Surrogate-model predictions

At the ML-HSE06 level, Bi on Ge's site next to Ca on Si's site in SiGe, ordered as zinc blende (the real alloy is random) shows a fixed-charge binding energy (q = 0) of 0.66 eV.
At the surrogate HSE06 level, Be on the C site paired with an O atom occupying a C site in 4H-SiC (remark: shallow levels aren't counted) shows a transition level above valence band (0/-1) of 2.96 eV.
At the ML-estimated r2SCAN level, Lu(i)(+3) in MoS2 (P63/mmc) (bulk 2H) shows a long-range migration barrier of 1.47 eV.
At the ML-estimated HSE06 level, C on O's site next to Ni on Hf's site in ferroelectric orthorhombic HfO2 shows a charge-conserving binding energy for C_O(-2) + Ni_Hf(-3) → C_O–Ni_Hf(-5) of -0.69 eV.